Surrogate-model predictions

We ran estimated HSE06 on Mo on Zr's site next to interstitial O in monoclinic ZrO2 (P21/c) and found that its binding energy Eb (neutral defects, energy cost of separating the pair) is 2.17 eV.